Q: What does ML-DFT (r2SCAN) give for a film of crystalline Pt3ZrN4 on a-ZrO2 (remark: a learned potential made the glass; this method failed a lab check)?
A: The eWF is 4.29 eV.

Q: What does ML-r2SCAN+rVV10 give for ordered LiYTe0.25SeS0.75 in No. 2 (remark: without LO-TO splitting)?
A: The highest Γ-point phonon frequency is 349 cm^-1.

Task: estimate the ML-DFT (r2SCAN) result for a film of HfPd on a-HfO2 (remark: a learned potential made the glass).
Answer: unrelaxed W_sep 3.28 J m-2

Task: estimate the ML model of the study of adsorption in HSE06 (starting from r2SCAN's structures) result for the Ta3GaB (130) surface in No. 63.
Answer: E_ads of CO (HSE06) -2.49 eV

Task: estimate the ML-DFT (PBEsol) result for CsNaTaMoO6 in No. 160.
Answer: E_f -2.34 eV per atom

Task: estimate the ML-DD-RSH-CAM result for a vacant O site in TiSnSi2O7 in No. 5 (remark: further charges may be stable).
Answer: transition level ε(-/0) measured from the VBM 2.68 eV

Q: What does ML-DFT (r2SCAN) give for the (10-10) surface of La6In2Sb in P-62m?
A: The surface energy is 0.78 J m-2.

Task: estimate the ML-DFT (r2SCAN) result for a dilute Sb solute in Ta in Im-3m.
Answer: heat of solution with respect to the pure elemental solute -0.46 eV

Task: estimate the ML-DFT (r2SCAN) result for LiBa2F5 in No. 63.
Answer: predicted energy band gap 7.10 eV

Q: What does ML-r2SCAN, quasi-harmonic to first order give for Sr4Ta2O9 in P-3c1?
A: The direction-averaged linear expansion coefficient αL(300 K) computed with the r2SCAN functional is 8.3 ppm/°C.

Q: What does ML-r2SCAN+rVV10 with HSE06 band edges give for Cr(110) in contact with CaO(110)?
A: The electron injection barrier is 1.52 eV.

Task: estimate the ML-hybrid DFT (HSE06) result for Ca4Re2Bi7O23 in No. 28.
Answer: predicted energy band gap 0.44 eV

Task: estimate the ML-DFT (r2SCAN) result for the Cu2AlGe (211) surface in No. 225.
Answer: surface energy 0.56 J m-2

Q: What does ML-DFT (r2SCAN) give for Sc4AgGa3 in P4/mmm?
A: The bulk modulus K is 86 GPa.

Q: What does ML-HSE06 + SOC give for Al0.4375Ga0.5625N/Mg0.1875Hg0.8125O on ZnO(0001) (remark: this method failed a lab check)?
A: The band offset CBM(Mg0.1875Hg0.8125O) − CBM(Al0.4375Ga0.5625N) is -1.54 eV.

Q: What does ML-r2SCAN with hybrid band edges give for a-Ti0.9Hf0.1O2/GaP (remark: a learned potential made the glass; this method failed a lab check)?
A: The band offset CBM(Ti0.9Hf0.1O2) − CBM(GaP) is 0.13 eV.

Q: What does ML-r2SCAN+rVV10 give for amorphous HfBN (atomic ratio Hf:B:N = 27:34:39, density 2.098 g/cm³) (remark: a learned potential made the glass)?
A: The Young's modulus is 187 GPa.

Q: What does ML-DFT (r2SCAN) give for La3Bi5Pd4 in No. 25?
A: The G-modulus is 25.9 GPa.

Q: What does ML-hybrid DFT (HSE06) give for the dicalcium silicate (331) surface in No. 227 (from the bulk band edges)?
A: The ionization potential (IP) is 5.32 eV.

Q: What does ML-DFT (r2SCAN) give for ZnFe4CoBiO10 in P4/mmm (temperature: 300)?
A: The Tr(κL)/3 of the isotopically pure material at 300 K (BTE, r2SCAN functional) is 6.4 W/m-K.

Task: estimate the ML-r2SCAN+rVV10 result for Ag2Sn3ON2 in No. 8.
Answer: predicted energy band gap 0.00 eV

Task: estimate the ML-DFT (r2SCAN) result for Ca16Hf15TeO48 in No. 215.
Answer: E_f -3.52 eV per atom

Task: estimate the ML-r2SCAN+D4 result for GaSbTe2S2 in No. 123.
Answer: predicted energy band gap 0.00 eV

Q: What does ML-DFT (r2SCAN) give for amorphous B–Si–Ge–K–O (26.9 at.% B, 6.2 at.% Si, 3.5 at.% Ge, 2.3 at.% K and 61 at.% O) (remark: a learned potential made the glass)?
A: The static k value is 4.16.